Surrogate-model predictions

Compound & Functional & Remark & Result \\
\hline
tetragonal Sn (110) deposited on cubic YZn (110) & estimated r2SCAN+rVV10 & - & work of separation (WoS) 2.1 J/m² \\
cubic ScPdSb (110) deposited on tetragonal CuGaSe$_2$ (110) & estimated r2SCAN+rVV10 & - & work of separation (WoS) 1.2 J/m² \\
Immm Nb3B4(001) on I41/amd Mo2N(001) & estimated r2SCAN+rVV10 & - & work of separation (WoS) 3.9 J/m² \\
tetragonal TaP (001) deposited on trigonal BaMg$_2$Sb$_2$ (0001) & estimated r2SCAN+rVV10 & this method failed a lab check: work of separation & work of separation (WoS) 2.2 J/m² \\
tetragonal TiAl (001) deposited on hexagonal YCu$_5$ (11$\bar{2}$1) & estimated r2SCAN+rVV10 & - & work of separation (WoS) 3.5 J/m² \\
I4/mcm Nb5Si3(100) on I4/mmm MoSi2(001) & estimated r2SCAN+rVV10 & - & work of separation (WoS) 4 J/m² \\
cubic Pd$_3$Sn (100) deposited on hexagonal Zr$_3$Al$_3$C$_5$ (0001) & estimated r2SCAN+rVV10 & - & work of separation (WoS) 4 J/m² \\
Ir (001) coating on Al-terminated Ti$_2$AlC (0001) & estimated r2SCAN+rVV10 & this method has passed no lab check, and failed one on pairs that react & interfacial cleavage energy 5.8 J/m² \\